These calculated values have been blurred a little, so none is exact

4H-SiC (space group P63mc), Ti on Si's site next to interstitial O by approximate DFT-HSE06 → transition level (0/2-) above E_v 2.32 eV
monoclinic zirconia (space group P21/c, #14), F_i-H_i pair by approximate DFT-HSE06 (remark: F_i–H_i can rearrange into a lower defect) → transition level (0/2-) above E_v 4.46 eV
rhombohedral perovskite lanthanum aluminate, N_O-Vac_Al pair by approximate DFT-HSE06 (remark: the host may rearrange around v_Al(-1)) → complex binding energy ((N_O–Vac_Al)[2+] formed from N_O[3+] + Vac_Al[1-], positive = bound) 6.16 eV
rutile germanium dioxide, As_Ge-Sb_Ge pair by approximate DFT-HSE06 → transition level (2+/0) above E_v 3.11 eV
ZB gallium arsenide, Cu_Ga-Vac_As pair by approximate DFT-HSE06 (remark: v_As can rearrange into a lower defect) → complex binding energy (neutral pair from neutral constituents, positive = bound) 1.86 eV
2H-tungsten disulfide (space group P63/mmc, #194), Re_W-Vac_S pair by approximate DFT-HSE06 (remark: the donor level of Re_W is probably too deep) → complex binding energy ((Re_W–Vac_S)[1+] formed from Re_W[1+] + Vac_S[0], positive = bound) 0.29 eV
theta-alumina (space group C2/m, #12), Vac_O-H_i pair by approximate DFT-HSE06 → complex binding energy ((Vac_O–H_i)[3+] formed from Vac_O[2+] + H_i[1+], positive = bound) -0.57 eV
monoclinic hafnium oxide (space group P21/c, #14), Ti_Hf-N_i pair by approximate DFT-HSE06 (remark: Ti_Hf–N_i(+5) may not be converged; Ti_Hf–N_i can rearrange into a lower defect) → transition level (5+/3+) above E_v 0.55 eV
wurtzite gallium nitride, Be_Ga-Sn_Ga pair by approximate DFT-HSE06 → complex binding energy (neutral pair from neutral constituents, positive = bound) 3.54 eV
silicon-I, In_Si-H_i pair by approximate DFT-HSE06 → complex binding energy ((In_Si–H_i)[0] formed from In_Si[1-] + H_i[1+], positive = bound) 0.6 eV
β-Si3N4 (space group P63/m), C on N's site next to O on N's site by approximate DFT-HSE06 (remark: the host may rearrange around O_N(0)) → complex binding energy (neutral pair from neutral constituents, positive = bound) 2.8 eV
sphalerite-type cadmium telluride, I_Te-Vac_Cd pair by approximate DFT-HSE06 → complex binding energy (Fermi energy at the valence band edge, positive = bound) 0.66 eV
zinc-blende GaP (space group F-43m), Te on P's site next to Te on P's site by approximate DFT-HSE06 (remark: the host may rearrange around Te_P–Te_P(0)) → complex binding energy (neutral pair from neutral constituents, positive = bound) 0.49 eV
ordered Hf0.5Zr0.5O2 (space group Pc, #7), Al_Zr-La_Zr pair, an ordered alloy by approximate DFT-HSE06 (remark: the host may rearrange around Al_Zr–La_Zr(0)) → complex binding energy (neutral pair from neutral constituents, positive = bound) 1.3 eV
MgO (space group Fm-3m), Li on Mg's site next to Li on Mg's site by approximate DFT-HSE06 → complex binding energy ((Li_Mg–Li_Mg)[1-] formed from Li_Mg[1-] + Li_Mg[0], positive = bound) -0.02 eV
hafnon (hafnium silicate), Vac_O-Vac_O pair by approximate DFT-HSE06 → complex binding energy (Fermi energy at mid-gap, positive = bound) 0.53 eV